# Learned estimates of DFT results for real and hypothetical materials (not first-principles results)

In0.4375Al0.25Ga0.3125P/Al0.125Ga0.875As0.125P0.875 heterostructure on a (001) InP substrate by ML-HSE06+SOC (remark: this method failed a lab check) → hole barrier from the first layer into the second -0.31 eV